Approximate values from a learned model for materials that may not exist:

We ran ML-DFT-r2SCAN on a dilute Sb solute in Hf [P6_3/mmc] and found that its heat of solution from its element is -0.86 eV.